# Neural-network predictions for known or invented materials

Formula	Symmetry	Method	Shear modulus [GPa]
Al2AuFe3	P4/mmm	ML-r2SCAN meta-GGA	59